Estimated by a model fitted to DFT

{"formula": "monoclinic ZrO2", "case": "nearest-neighbor pair of an extra, interstitial Co atom and Ga on the Zr site", "xc": "estimated HSE06", "remark": "shallow levels aren't counted", "ε(-1/-2) above the valence band maximum [eV]": 4.84}
{"formula": "zinc-blende InP", "case": "Ti substituting for In beside Hf on the In site", "xc": "ML-predicted HSE06", "remark": "shallow levels aren't counted", "position of the +2/+1 level above the VBM [eV]": 0.74}